Surrogate-model predictions

Crystal; Theory; Remark; Work of separation W_sep [J/m²]
C2/m CoGe(100) on Fm-3m Rb2SnCl6(100); surrogate r2SCAN+rVV10; this method failed a lab check: work of separation; 0.26
tetragonal barium triselenide (100) with a trigonal Ge2As2Te5(0001) overlayer; surrogate r2SCAN+rVV10; -; 0.37
orthorhombic niobium monoboride (111) with a hexagonal molybdenum monocarbide (10-10) overlayer; surrogate r2SCAN+rVV10; -; 5.08
tetragonal BST50(110) [perovskite (100)] with a tetragonal zinc aluminum selenide (100) overlayer; surrogate r2SCAN+rVV10; -; 0.4
rhombohedral MgPSe3(0001) with a hexagonal hafnium(0001) overlayer; surrogate r2SCAN+rVV10; this method failed a lab check: work of separation; 3.39
cubic FeNi3(110) with a hexagonal ytterbium disilicide (11-20) overlayer; surrogate r2SCAN+rVV10; -; 3.99
P6/mmm LaZn5(10-10) on P-3m1 HfSe2(0001); surrogate r2SCAN+rVV10; this method failed a lab check: work of separation; 1.13
Fm-3m YSb(100) on Pnnm CaBr2(100); surrogate r2SCAN+rVV10; this method failed a lab check: work of separation; 0.58
cubic strontium zirconate (100) with an orthorhombic copper antimony disulfide (001) overlayer; surrogate r2SCAN+rVV10; -; 0.71
tetragonal silver aluminum selenide (101) with an orthorhombic Zr3AlN(021) overlayer; surrogate r2SCAN+rVV10; this method failed a lab check: work of separation; 2.35
tetragonal V3B2(110) with a cubic scandium trialuminide (100) overlayer; surrogate r2SCAN+rVV10; -; 4.02
R-3c CaCO3(10-11) on Cmcm CsCuO(010); surrogate r2SCAN+rVV10; -; 0.83